compound  space group  system  theory  remark  result
glassy As0.61Si0.18Se0.12P0.09  -  -  ML-r2SCAN+D3  a learned potential made the glass  energy of formation -0.05 eV/atom
Ba3AuGa3  #12  -  ML-r2SCAN  -  plasma frequency 2.22 eV
ZnSiN2 (zinc silicon nitride)  #33  -  ML-r2SCAN  -  electronic dielectric permittivity εel (r2SCAN meta-GGA) 4.75
NaTaO3/PbSnO3 heterostructure on La0.5Bi0.5InO3(001)  -  -  an ML model of a dielectric-dependent hybrid+SOC  this method failed a lab check  VBO (first layer − the second layer) -0.39 eV
Ca2Cu2ZnO2Se2  #139  pair of Cu_Zn and Zn_Cu antisite defects, charge: 0  ML-r2SCAN  -  formation energy of a pair of neighbouring anti-site defects 1.69 eV
glassy Si0.75Sr0.25Ox  -  -  ML-r2SCAN  a learned potential made the glass  εs 6.39
Y3Ge5 (010)/MgAl2C2 (0001) interface  -  -  ML-r2SCAN+rVV10 with HSE06 band edges  this method failed a lab check  barrier height ΦBn 1.70 eV
PdHg (110) on a FeB (210) substrate  -  -  ML-r2SCAN+rVV10  this method failed a lab check  ideal work of separation 2.34 J m⁻²